Estimates, from a fitted model

Columns: ML-estimated static dielectric constant; ML-estimated Debye temperature [kelvin]; ML-estimated shear modulus [GPa]
Ca0.71Sr0.29MnO3: 36 610 100
NdSiO3: 14 460 62
LiTmO2: 13 430 60
KSiI5: 6.2 100 4.9
Lu2Fe2CuW2O13: 22 380 60
Ba4.85Sr0.15Nb4N15: 20 320 41
Ba2TbNbCe0.0072Dy0.0108O6.04: 41 420 77
FeBi2S4: 36 210 20
CoNb2S6: 23 290 29
MnNiBi2O6: 30 330 58
Hf0.96Y0.04O1.943: 20 470 100
NaZnVO4: 8 400 29
Zr3SnO8: 22 530 77
NaLiCa6Mo3O16: 12 440 38
Sr5Ta3.2Nb0.8O15 (#164): 34 390 65
SnSeO3: 13 260 24